Within ML-r2SCAN, intermetallic ZrMnZn4 (C2/m) is found to have an elastic constant (C13) of 59 GPa. Within ML-r2SCAN, Y2GeC3 (Fmmm) is found to have an elastic constant (C13) of 65 GPa.